Estimated by a model fitted to DFT

ML-predicted HSE06 run on 4H-SiC, Ag_C-As_C complex finished: pair binding energy at total charge +2 = -0.12 eV
ML-estimated HSE06 run on hafnon, HfSiO4, substitutional Ge on the Hf site immediately neighbouring Ti on the Si sublattice (remark: shallow levels aren't counted) finished: location of ε(-2/-3) above the valence band edge = 5.5 eV
ML-predicted HSE06 run on cubic diamond (C), Fe-on-C substitution in the first coordination shell of substitutional Sn on the C site finished: binding energy of the complex formed via Fe_C(-1) + Sn_C(0) → Fe_C–Sn_C(-1) = 0 eV
surrogate HSE06 run on HfO2 [P21/c], Ru on interstitial sites with charge +2, monoclinic finished: migration barrier = 3.68 eV